Values estimated by a neural network (not calculations)

crystal; symmetry; system; theory; result
MnPd6Zn; P4/mmm; -; ML-r2SCAN; elastic constant (C11) 199 GPa
ZnPtUO6; P42nm; calculated at 300 K; ML-r2SCAN; isochoric heat capacity 2.7 MJ/(m³ K)